Surrogate-model predictions

[ML-predicted DFT-HSE06] baddeleyite-type HfO2, W-Li pair (W_{Hf}–Li_{i}) (remark: shallow levels aren't counted): charge-state transition level (2-/0) referenced to the VBM = 5.14 eV